Machine-learning estimates, not calculations

crystal	space group	system	method	remark	result
β-Si3N4	-	oxygen-lanthanum pair (O(N)–La(Si))	ML-predicted HSE06 hybrid DFT	-	E_bind (positive means attraction) for neutral pair from neutral constituents 5.03 eV
2H-MoS2	P63/mmc	interstitial N next to interstitial O	estimated HSE06 hybrid DFT	-	E_bind (positive means attraction) for neutral pair from neutral constituents 0.58 eV
2H-WSe2	-	strontium-boron pair (Sr(W)–B(W))	estimated HSE06 hybrid DFT	shallow levels aren't counted	(-1/-2) double acceptor level above the valence band 0.81 eV
SiC	P6_3mc	vacancy-assisted diffusion of substitutional copper on carbon sites, 4H, q=+1	ML-predicted r2SCAN meta-GGA	-	migration barrier 3.92 eV
monoclinic ZrO2	-	phosphorus-nitrogen pair (P(O)–N(O))	estimated HSE06 hybrid DFT	-	E_bind (positive means attraction) for N(O)⁻¹ + P(O)⁻¹ ⇌ (N(O)-P(O))⁻² -0.12 eV
diamond cubic Si	-	sodium-sulfur pair (Na(i)–S(Si))	surrogate HSE06 hybrid DFT	-	E_bind (positive means attraction) for S(Si)⁺¹ + Na(i)⁺¹ ⇌ (S(Si)-Na(i))⁺² -0.14 eV
cubic In2O3	-	copper-titanium pair (Cu(i)–Ti(In))	ML-predicted HSE06 hybrid DFT	-	E_bind (positive means attraction) for Ti(In)⁺¹ + Cu(i)⁺² ⇌ (Ti(In)-Cu(i))⁺³ -0.48 eV
hafnium oxide (HfO2)	P2_1/c	ruthenium interstitial migration, monoclinic, q=+1	ML-estimated r2SCAN meta-GGA	-	migration barrier 3.14 eV
tetragonal SnO	-	hydrogen-zinc pair (H(i)–Zn(Sn))	estimated HSE06 hybrid DFT	-	E_bind (positive means attraction) for Zn(Sn)⁻² + H(i)⁺¹ ⇌ (Zn(Sn)-H(i))⁻¹ 0.95 eV
zinc-blende GaAs	F-43m	selenium-potassium pair (Se(As)–K(Ga))	surrogate HSE06 hybrid DFT	-	E_bind (positive means attraction) for K(Ga)⁻² + Se(As)⁺¹ ⇌ (K(Ga)-Se(As))⁻¹ 1.08 eV
cubic BN	-	chlorine-lanthanum pair (Cl(i)–La(B))	ML-HSE06 hybrid DFT	shallow levels aren't counted	(+1/0) donor level above the valence band 3.72 eV
wurtzite AlN	P6_3mc	tantalum-calcium pair (Ta(Al)–Ca(Al))	ML-estimated HSE06 hybrid DFT	-	E_bind (positive means attraction) for n-type limit, EF = Ec -0.02 eV
cubic Y2O3	Ia-3	Sc on Y's site next to interstitial Cu	ML-predicted HSE06 hybrid DFT	-	E_bind (positive means attraction) for Sc(Y)⁺¹ + Cu(i)⁺² ⇌ (Sc(Y)-Cu(i))⁺³ 0.32 eV
diamond (C)	-	chlorine-arsenic pair (Cl(i)–As(C))	ML-estimated HSE06 hybrid DFT	-	E_bind (positive means attraction) for As(C)⁺¹ + Cl(i)⁻¹ ⇌ (As(C)-Cl(i))⁰ 1.73 eV
WS2	P63/mmc	Mo migration by the interstitial mechanism, bulk 2H, charge 0	ML-HSE06 hybrid DFT	-	migration barrier 1.3 eV
monoclinic Ga2O3	-	selenium-rhenium pair (Se(O)–Re(Ga))	estimated HSE06 hybrid DFT	shallow levels aren't counted	(+5/+4) transition level above the valence band 0.72 eV